Machine-learning estimates, not calculations

- Fm-3m Pt(111) on Pm-3m BaSnO3(110): ML-predicted r2SCAN+rVV10 (remark: this method failed a lab check: work of separation) work of separation 1.59 J/m²
- Cu$_{3}$Ge (100) [Pmmn] with a Th (111) [Fm-3m] overlayer: ML-predicted r2SCAN+rVV10 work of separation 2.73 J/m²
- R-3m PtCoO2(01-12) on Im-3m Fe(110): ML-predicted r2SCAN+rVV10 work of separation 3.49 J/m²
- TlBiS$_{2}$ (0001) [R-3m] with a La$_{2}$O$_{2}$S (0001) [P-3m1] overlayer: ML-predicted r2SCAN+rVV10 work of separation 0.29 J/m²
- BaS (100) [Fm-3m] with a WC (10-10) [P-6m2] overlayer: ML-predicted r2SCAN+rVV10 (remark: this method failed a lab check: work of separation) work of separation 0.87 J/m²
- Ca$_{3}$AsN (100) [Pnma] with a BaTiO$_{3}$ (110) [P4mm] overlayer: ML-predicted r2SCAN+rVV10 work of separation 0.95 J/m²
- ZnO (0001)A [P6$_{3}$mc] with an InGaN$_{2}$ (010) [Pmc2$_{1}$] [wurtzite (10-10)] overlayer: ML-predicted r2SCAN+rVV10 work of separation 2.44 J/m²
- BaMg$_{2}$As$_{2}$ (0001) [P-3m1] with a GaAs (110) [F-43m] overlayer: ML-predicted r2SCAN+rVV10 work of separation 0.7 J/m²